a-Si0.72B0.18Zr0.1Ox
functional: ML-r²SCAN with HSE06's shift
remark: a learned potential made the glass; this method failed a lab check
estimated Tauc gap: 6.28 eV

amorphous Sn12Ga5Se77Te6
functional: ML-r²SCAN with HSE06's shift
remark: a learned potential made the glass; this method failed a lab check
estimated Tauc gap: 1.15 eV

a-Se–S (39 at.% Se and 61 at.% S)
functional: ML-r²SCAN with HSE06's shift
remark: a learned potential made the glass; this method failed a lab check
estimated Tauc gap: 1.98 eV

amorphous hafnium-arsenic alloy (90 at.% Hf and 10 at.% As)
functional: ML-r²SCAN with HSE06's shift
remark: a learned potential made the glass; this method failed a lab check
estimated Tauc gap: 2.68 eV

amorphous Si87Na13 oxide
functional: ML-r²SCAN with HSE06's shift
remark: a learned potential made the glass; this method failed a lab check
estimated Tauc gap: 7.12 eV

amorphous Si68Te18As14
functional: ML-r²SCAN with HSE06's shift
remark: a learned potential made the glass; this method failed a lab check
estimated Tauc gap: 1.08 eV

a-ZrTiSrOx (Zr:Ti:Sr = 82:10:8)
functional: ML-r²SCAN with HSE06's shift
remark: a learned potential made the glass; this method failed a lab check
estimated Tauc gap: 4.63 eV

amorphous Al64Sc22La14 oxide
functional: ML-r²SCAN with HSE06's shift
remark: a learned potential made the glass; this method failed a lab check
estimated Tauc gap: 6.01 eV

amorphous Ge48Sc27As8S17
functional: ML-r²SCAN with HSE06's shift
remark: a learned potential made the glass; this method failed a lab check
estimated Tauc gap: 1.41 eV

a-Ga-Si-O-N (cation ratio Ga:Si = 72:28, N/(N+O) = 0.37)
functional: ML-r²SCAN with HSE06's shift
remark: a learned potential made the glass; this method failed a lab check
estimated Tauc gap: 3.42 eV

a-Hf-Y-O-N (cation ratio Hf:Y = 62:38, N/(N+O) = 0.26)
functional: ML-r²SCAN with HSE06's shift
remark: a learned potential made the glass; this method failed a lab check
estimated Tauc gap: 3.73 eV

amorphous Ga67Hf33 oxide
functional: ML-r²SCAN with HSE06's shift
remark: a learned potential made the glass; this method failed a lab check
estimated Tauc gap: 4.31 eV